Q: What does ML-HSE06 hybrid DFT give for a-Al0.41Mg0.36Si0.23O1.435 (remark: a learned potential made the glass)?
A: The estimated band gap including tail states is 5.14 eV.

Q: What does ML-r2SCAN meta-GGA give for amorphous V72Si28 oxynitride with 23% N (remark: a learned potential made the glass)?
A: The estimated band gap including tail states is 1.89 eV.

Task: estimate the ML-HSE06 hybrid DFT result for a-Ga0.46Nb0.19Se0.35 (remark: a learned potential made the glass).
Answer: estimated energy gap excluding band tails 2.20 eV

Task: estimate the ML-HSE06 hybrid DFT result for a-Hf0.38Ga0.2Ge0.34Si0.08 (remark: a learned potential made the glass).
Answer: estimated energy gap excluding band tails 2.59 eV

Q: What does ML-r2SCAN+D3 give for amorphous Sb8Si7As85 (remark: a learned potential made the glass)?
A: The estimated energy gap excluding band tails is 1.34 eV.

Q: What does ML-r2SCAN meta-GGA give for amorphous Mg66Si21Sr13 oxynitride with 20% N (remark: a learned potential made the glass)?
A: The estimated band gap including tail states is 2.76 eV.

Q: What does ML-HSE06 hybrid DFT give for a-Al0.51La0.26Ge0.13Y0.1O1.565 (remark: a learned potential made the glass)?
A: The estimated band gap including tail states is 5.23 eV.

Task: estimate the ML-r2SCAN meta-GGA result for a-SiAlOxNy (Si:Al = 83:17, O:N = 81:19) (remark: a learned potential made the glass).
Answer: estimated band gap including tail states 4.10 eV